However they are worded, all statements below give machine-learned estimates of the named method's results, not calculations or measurements. Some random noise has been added.

The relaxed separation work for an interface holding a sheet density of 2.2e14 P atoms per cm² between Ru(0001) and fluorite-type CaF2(111) (remark: this method failed a lab check: a work of adhesion's change between two substrates), according to estimated r2SCAN+rVV10, is 0.3 J/m².
For substitutional As on the Ge site at the interface of Ge(111) with an overlayer of C49-TiSi2 (remark: an idealized interface), the estimated r2SCAN interfacial segregation energy (energy at the preferred interface site, taking the semiconductor interior as zero) is -1.83 eV.
Question: For the vacancy-dopant cluster Sb3V in Si (Fd-3m) after capturing the C interstitial (remark: all defects neutral), what is the binding energy of the added interstitial in estimated HSE06? Answer: 2.4 eV.
In this work, the pairing energy (isolated neutral defects minus neutral pair, positive if bound) for the Ta interstitial paired with the Nb_i defect at nearest-neighbour distance in Al2O3 (C2/m) at the estimated HSE06 level is about 2.27 eV.
The entry for Nb at a site normally held by Ge immediately neighbouring Hf occupying one Si site in SiGe, ordered as zinc blende (the real alloy is random) records the estimated HSE06 complex binding energy (sum of the two neutral formation energies minus that of the neutral pair) as 2.1 eV.
For the pair stabilization energy (energy saved by combining two neutral defects into a neutral complex) for the Cd_Ga substitutional defect and an interstitial B atom in adjacent positions in the zinc-blende GaP lattice, the estimated HSE06 value is about 2.1 eV.
For a layer of Al(111) on a substrate of ε-TaN-type TaN(11-20) with Cl at 0.61 monolayer coverage sandwiched between them (remark: not checked against measurements), estimated r2SCAN gives the film-substrate work of separation (including relaxation, with the impurity remaining on the surface where it is more stable) as 0.09 J/m².
Estimated HSE06 predicts the defect binding energy (pair and separate parts all uncharged, positive means bound) for the 1NN complex of Ti at a site normally held by La with one Te atom in place of a host O atom in hexagonal La2O3 to be about 0.8 eV.
The table lists the estimated HSE06 neutral-pair binding energy (positive when the pair is more stable than its separate neutral parts) for a substitutional Se atom directly beside one Be atom in place of a host Si atom in Si (Fd-3m) as 2.46 eV.
Result for Rh(001) bonded to δ-MoN-type MoN(10-11) with 2.3 atoms/nm² of O in between (remark: this method has passed no lab check, and failed one on pairs that react), estimated r2SCAN+rVV10 level, interfacial work of separation (both surfaces relaxed, impurity retained by the one that binds it more strongly): 2.92 J/m².
Estimated r2SCAN puts the energy of segregation (dopant at the optimal interface site minus dopant in the semiconductor) for the Gd (hcp)/Si(001) heterointerface hosting an interstitial Ru atom (remark: an idealized interface) at -2.3 eV.
With the estimated r2SCAN functional, the dopant segregation energy for substitutional B at the Si(111) face beneath a layer of Cu (remark: an idealized interface) works out to -0.5 eV.
Within estimated HSE06, the neutral-pair binding energy for the nearest-neighbour pair of an extra Sc atom between lattice sites and an extra vanadium atom between lattice sites in HfO2 (Pca21) comes to about 0.2 eV.
The value we adopt for the estimated r2SCAN dopant segregation energy (positive if the dopant prefers the semiconductor interior to every interface site) of interstitial Hf at the plane of contact between CaSi and SiGe(001) (remark: an idealized interface) is -1.70 eV.
System: the Cr interstitial at the interface between Pd (fcc) and Si(110) (remark: an idealized interface); functional: estimated r2SCAN; dopant segregation energy (positive if the dopant prefers the semiconductor interior to every interface site): about -1.9 eV.
Estimated r2SCAN+rVV10 relaxed separation work (lower of the values for leaving the impurity on the film or on the substrate) for the Nb(110)/TiN(001) (rock salt structure) stack with 1.0e15 atoms/cm² of B between the layers (remark: this method has passed no lab check, and failed one on pairs that react): 3.0 J/m2.
The estimated r2SCAN+rVV10 functional places the interfacial work of separation (both surfaces relaxed, impurity retained by the one that binds it more strongly) for CuAu(101) deposited over an amount of Mn equivalent to 0.58 ML on TaC(001) (rock salt structure) (remark: this method has passed no lab check, and failed one on pairs that react) at about 3.15 J/m2.
